Approximate values: calculated results with some random noise added.

Evaluating the average segregation energy per defect for a 2-fold supercell of the (10$\bar{1}$3) grain boundary in ruthenium with sulfur replacing the host atoms at both the open site and the compact site with approximate r2SCAN meta-GGA gives about -0.54 eV.
For the average segregation energy per defect of a Σ19(331) Rh grain boundary with H at interstitial site 2 and Si at the tight substitutional site, approximate r²SCAN (Ansatz, on a learned potential's structure, coarse mesh) yields about -0.09 eV.
Our approximate r2SCAN meta-GGA estimate of the average segregation energy per defect for W Σ3(112) with P_i at GB site 1 is -0.9 eV.
The average segregation energy per defect that approximate r²SCAN (Ansatz, relaxing) assigns to the Σ17(530) W GB with S_i at site 1 and Cl_W at the tight site is about -3.03 eV.
In approximate r²SCAN (VASP, on a learned potential's structure, cutoff ev: 450, mesh ang: 32, semicore: True), the average segregation energy per defect associated with a (10$\bar{1}$3) GB in Ru with C and O interstitials at sites 1 and 2 respectively is about -0.86 eV.
For a (10$\bar{1}$1) grain boundary in ruthenium with interstitial carbon at both site 2 and site 3, approximate LDA (VASP, on a learned potential's structure, grain ang: 16, mesh ang: 48, relaxed ang: 10) gives the average segregation energy per defect as about -0.6 eV.
For a (10-12) grain boundary in Ru with C in hole 1 and its roomy atom taken out, in a 2-fold cell, approximate r2SCAN meta-GGA gives the average segregation energy per defect as about -0.65 eV.
When a Σ19(331) grain boundary in Rh with S at interstitial site 1 is treated with approximate r²SCAN (Ansatz, on a learned potential's structure, mesh ang: 32), the average segregation energy per defect is -1.42 eV.
The average segregation energy per defect that approximate r2SCAN meta-GGA assigns to the second structure of the Σ = 5 (310) boundary in copper with O occupying interstice 2 and S replacing the tightly packed Cu atom is -1.62 eV.
For Ir Σ27(115) with B_i at site 1, S_Ir at the loose GB site and Si_Ir at the tight GB site, the approximate LDA (VASP, on a learned potential's structure, mesh ang: 32) average segregation energy per defect is -1.4 eV.
The approximate r²SCAN (Ansatz, relaxing) prediction for the average segregation energy per defect of a Σ7 twist (111) grain boundary in Cu with P for its tight atom is about -0.18 eV.
We consider the Σ11(113) Co GB in a 2-fold simulation cell with solute C inserted into interstitial void 1, for which the approximate r²SCAN (Ansatz, mesh ang: 32) average segregation energy per defect is about -1.17 eV.
